These calculated values have been blurred a little, so none is exact

[approximate HSE06] cubic diamond (C), substitutional oxygen on the carbon sublattice beside oxygen at a carbon site: binding energy (positive if they attract) (O_C(+1) + O_C(+1) → O_C–O_C(+2)) = 4.47 eV
[approximate HSE06] monoclinic HfO2 (space group P21/c), complex of Ca replacing a Hf atom and a F interstitial (remark: Ca_Hf–F_i(-1) can rearrange into a lower defect; the host may rearrange around Ca_Hf–F_i(-1); Ca_Hf–F_i can rearrange into a lower defect; the host may rearrange around Ca_Hf(0); F_i can rearrange into a lower defect): complex binding energy for total charge -1 = 2.33 eV
[approximate HSE06] rhombohedral perovskite LaAlO3, V_O vacancy beside a fluorine atom occupying an oxygen site: energy released by the reaction F_O(+1) + v_O(+2) → F_O–v_O(+3) = -0.64 eV
[approximate HSE06] β-Ga2O3 (space group C2/m), Li occupying one Ga site with Cl on the O sublattice as its nearest neighbour: binding energy (positive if they attract) (Cl_O(+1) + Li_Ga(-2) → Cl_O–Li_Ga(-1)) = 1.66 eV
[approximate HSE06] zinc-blende GaP, Mg_Ga-V_Ga pair (remark: Mg_Ga–v_Ga can rearrange into a lower defect; v_Ga can rearrange into a lower defect): binding energy (positive if they attract) (Mg_Ga(-1) + v_Ga(-3) → Mg_Ga–v_Ga(-4)) = -0.94 eV
[approximate HSE06] orthorhombic Si2N2O, complex of an Al atom occupying a Si site and a H interstitial: binding energy of the neutral pair = 4.76 eV
[approximate HSE06] monoclinic ZrO2, first-neighbour pair formed by the C_O substitutional defect and La on the Zr sublattice: stabilization energy of the pair in C_O(+1) + La_Zr(-1) → C_O–La_Zr(0) = 0.66 eV
[approximate HSE06] diamond cubic Si (space group Fd-3m), Al_Si-Co_i pair: binding energy of the neutral pair = 1.32 eV